Estimates from a network trained on simulations for possibly hypothetical materials (not first-principles results)

* (10$\bar{1}$1)-oriented Cu$_{54}$Au$_{11}$ surface in P$\bar{6}$: ML-r²SCAN work function 4.63 eV